The numbers that follow are not calculations or measurements: all are machine-learned estimates of what the specified method would give. Some random noise has been added.

Turning to the cobalt interstitial next to a strontium dopant on an aluminum site in alpha-Al2O3, the ML-predicted hybrid DFT (HSE06) complex binding energy (isolated defects minus complex) for neutral defects amounts to 6.7 eV.
Question: For the Co-Zn pair (Co_{i}–Zn_{Al}) in aluminium arsenide, what is the binding energy of the complex (neutral defects, positive if bound) in ML-predicted hybrid DFT (HSE06)? Answer: about 1.5 eV.
According to ML-predicted hybrid DFT (HSE06), the binding energy (positive if they attract) (between neutral defects) for the Zr_i-Sb_Se associate in 2H-WSe2 (#194) equals 1.63 eV.
Using ML-predicted hybrid DFT (HSE06), we find that the binding energy for neutral pair from neutral constituents (energy cost of separating the pair) for the aluminum–copper complex (Al_Ga–Cuᵢ) in CuAu-I ordered GaInAs₂ (P-4m2, ordered arrangement of the alloy atoms) is 0.3 eV.
ML-predicted hybrid DFT (HSE06) E_bind for neutral defects (positive means attraction) for an interstitial Fe atom next to vanadium substituting for Ge in tetragonal germanium dioxide: about 1.6 eV.
The binding energy of the complex (neutral defects, positive = bound) obtained with ML-predicted hybrid DFT (HSE06) for a vacancy of Hf next to S on O's site in monoclinic HfO2 (P21/c) is 4.9 eV.
At the ML-predicted hybrid DFT (HSE06) level, the binding energy for neutral pair from neutral constituents (positive means attraction) for Ca-site Ag next to interstitial Zn in calcium difluoride (Fm-3m, #225) is 7.73 eV.
This section concerns a copper atom occupying a tungsten lattice site adjacent to a nickel interstitial defect (Cu(W)–Ni(i)) in 2H-WS2, whose complex binding energy (isolated defects minus complex) for neutral defects in ML-predicted hybrid DFT (HSE06) is about 1.4 eV.
ML-predicted hybrid DFT (HSE06) puts the pairing energy for neutral defects (positive = bound) for the (Pd_i–Be_Ga) defect complex in zinc-blende gallium(III) phosphide (F-43m) at about 1.9 eV.
The ML-predicted hybrid DFT (HSE06) E_b for neutral pair from neutral constituents (positive means attraction) for the Cr-Zn pair (Cr_{Al}–Zn_{i}) in B3 aluminum arsenide is 1.6 eV.
The entry for the Bi–Si complex (Bi_O–Si_O) in rutile O2Sn (P42/mnm) records the ML-predicted hybrid DFT (HSE06) binding energy E_b (neutral pair from neutral constituents, energy cost of separating the pair) as -1.6 eV.
The short answer is that the ML-predicted hybrid DFT (HSE06) pair binding strength (energy by which the neutral pair lies below its separate neutral constituents) for one vanadium atom adsorbed on the sheet in the first coordination shell of the Au adatom in single-layer WS2 is about 3.1 eV.
As for the (C_i + Cr_Si) complex in alpha-quartz SiO2, the binding energy E_b (> 0 is attractive) for neutral pair from neutral constituents with ML-predicted hybrid DFT (HSE06) comes out at 2.6 eV.
Modelling a Co–Li defect pair (Co$_{\mathrm{i}}$–Li$_{\mathrm{i}}$) in diamond (C) with ML-predicted hybrid DFT (HSE06), one finds that the binding energy (positive if they attract) (between neutral defects) is about 3.09 eV.
Turning to the Cr-H pair (Cr_Zr–H_O) in HfZrO4 (Pc, ordered alloy), the ML-predicted hybrid DFT (HSE06) pairing energy for neutral pair from neutral constituents (energy cost of separating the pair) amounts to 0.7 eV.
With the ML-predicted hybrid DFT (HSE06) functional, the binding energy (positive if they attract) (between neutral defects) for Hf on Al's site next to interstitial Zn in α-Al2O3 (R-3c) works out to -0.4 eV.
With exchange and correlation described by ML-predicted hybrid DFT (HSE06), the binding energy of the complex (isolated defects minus complex) for neutral defects for the Zr_{i}–Cl_{P} complex in ZB InP is 0.4 eV.
The binding energy E_b (positive = bound) for neutral pair from neutral constituents for a Bi atom occupying a Ga lattice site next to an interstitial Mn atom (Bi_Ga–Mn_i) in wurtzite GaN, according to ML-predicted hybrid DFT (HSE06), is 1.0 eV.
